| formula | symmetry | functional | result |
|---|---|---|---|
| Cr2 O12 P3 | R-3c | ML-r2SCAN+U | vibrational Helmholtz energy A_vib at 600 K -5 meV per atom |
| Ag2 O12 Os1 Pa3 | R-3m | ML-r2SCAN | maximum plasma frequency 0.52 eV |
| Cr1 Cu2 O8 V3 | R-3 | ML-r2SCAN+U | vibrational Helmholtz energy A_vib at 298 K 43 meV per atom |
| Y2ScBr6Cl3 | P-1 | ML-r2SCAN shifted to the HSE06 gap | direct-transition absorption coefficient α(589 nm) 0.0 per μm |
| Y2VNi3Ge4 | P-4m2 | ML-r2SCAN | crystallographic density Dx 7.02 g/cm³ |
| low gallium albite (NaGaSi3O8) | - | ML-r2SCAN shifted to the HSE06 gap | double refraction for 589 nm light 0.0098 |
| ScAgF4 | I41/amd | ML-r2SCAN | effective mass of conduction electrons within the a–b plane 0.67 m_e |
| Fe1 H8 Mg2 Sr1 | P-3m1 | ML-HSE06 | high-frequency polarizability α∞ 13.5 Å³ per formula unit |